compound & symmetry & functional & result \\
\hline
Tl$_{22}$H$_{26}$Cl$_{2}$N$_{2}$O$_{2}$ & No. 2 & ML-r²SCAN+rVV10 shifted to the HSE06 gap & threshold energy for direct absorption of 1 per micrometer 2.16 eV \\
La$_{2}$TcNiGe$_{4}$ & No. 38 & ML-r2SCAN & bulk modulus 100 GPa \\
Pnma GeSe(001) on P4/mmm TlAlF4(001) & - & ML-r²SCAN+rVV10 & shortest interatomic distance across the interface 3.29 Å \\
Ti$_{5}$GaAs$_{2}$ & No. 140 & ML-r2SCAN & interband part of Im ε(ω) at a photon energy of 1 eV 37.0 \\
Nb$_{12}$AgZr$_{3}$ & No. 47 & ML-r2SCAN & interband part of Im ε(ω) at a photon energy of 0.75 eV 83 \\
AlAs0.4375P0.5625/In0.125Al0.875P on Al0.625Ga0.375As(001) & - & ML-HSE06+SOC & predicted bandgap of In$_{0.125}$Al$_{0.875}$P 1.92 eV \\
CsBeP & No. 129 & ML-r²SCAN+rVV10 & predicted ∂E$_{g}$/∂(ln V) 0.76 eV \\
LuMg$_{3}$Te$_{4}$O$_{12}$ & No. 1 & ML-r2SCAN & Young's modulus E 88 GPa \\
CdMnSn$_{2}$O$_{6}$ & No. 146 & ML-r²SCAN shifted to the HSE06 gap & predicted E$_{onset}$ − E$_{g}$ 1.091 eV \\
Li21H30AgF6Sb & R3 & ML-r²SCAN+rVV10 shifted to the HSE06 gap & refractive index perpendicular to the c axis at 589 nm 1.83 \\
Hf5GaRuN7 & P4/mmm & ML-r2SCAN & spin polarization ratio at the Fermi energy (absolute value) 3.6 % \\
Y9In9Ga2Si4Sb3 & P63/mmc & ML-r2SCAN & mean sound speed 2.86 km s⁻¹ \\